Task: estimate the ML-r²SCAN result for orthorhombic IrPdAl2 (Pmc21).
Answer: ε″ (interband, 0.5 eV) 41.9

Q: What does ML-r2SCAN shifted to the HSE06 gap give for K2PdF5 (P4/mmm)?
A: The optical absorption edge at 1 μm⁻¹ (direct transitions only) is 2.82 eV.